Machine-learning estimates, not calculations

{"formula": "Fd-3m Bi2Ir2O7(110) on C2/c LiTa3O8(110)", "xc": "surrogate r2SCAN+rVV10", "remark": "this method failed a lab check: work of separation", "work of separation [J/m2]": 0.77}
{"formula": "BN (0001) [P6₃/mmc] on top of ThOTe (001) [P4/nmm]", "xc": "surrogate r2SCAN+rVV10", "work of separation [J/m2]": 0.34}
{"formula": "Ta₂C (0001) [P3̄m1] on top of TiAl (101) [P4/mmm]", "xc": "surrogate r2SCAN+rVV10", "work of separation [J/m2]": 4.56}
{"formula": "C2/m Ni3Sn4(100) on Pnma HfSi(001)", "xc": "surrogate r2SCAN+rVV10", "work of separation [J/m2]": 2.8}
{"formula": "HfRu (111) [Pm3̄m] on top of Ge (110) [Fd3̄m]", "xc": "surrogate r2SCAN+rVV10", "remark": "this method failed a lab check: work of separation", "work of separation [J/m2]": 3.77}
{"formula": "Al₅C₃N (0001) [P6₃/mmc] on top of Sr₃V₂O₈ (0001) [R3̄m]", "xc": "surrogate r2SCAN+rVV10", "work of separation [J/m2]": 1.01}
{"formula": "I4/mcm CuAl2(101) on I4/mmm Gd2BiO2(001)", "xc": "surrogate r2SCAN+rVV10", "work of separation [J/m2]": 2.02}
{"formula": "P63/mmc Zr(0001) on R32 Ni3S2(10-11)", "xc": "surrogate r2SCAN+rVV10", "work of separation [J/m2]": 3.6}
{"formula": "Cmcm TiSi2(021) on R-3m NaInSe2(10-11)", "xc": "surrogate r2SCAN+rVV10", "remark": "this method failed a lab check: work of separation", "work of separation [J/m2]": 0.9}
{"formula": "V (110) [Im3̄m] on top of Bi₂O₂Se (103) [I4/mmm]", "xc": "surrogate r2SCAN+rVV10", "remark": "this method failed a lab check: work of separation", "work of separation [J/m2]": 3.4}
{"formula": "Fm-3m HfN(100) on R3m Ga3PO7(11-20)", "xc": "surrogate r2SCAN+rVV10", "remark": "this method failed a lab check: work of separation", "work of separation [J/m2]": 3.35}
{"formula": "YbHg (110) [Pm3̄m] on top of TaN (101̄0) [P6̄m2]", "xc": "surrogate r2SCAN+rVV10", "work of separation [J/m2]": 2.01}